Predictions of a model fitted to DFT for possibly hypothetical materials (not calculations)

We ran ML-r2SCAN meta-GGA on the (001) surface of HfSiNCl4F (P21/m) and found that its ionization energy is 7.85 eV. When a (010)-oriented triclinic nickel(II) dichromate surface (P1̄, no. 2) is calculated with ML-r²SCAN+U, the ionization energy is 8.56 eV.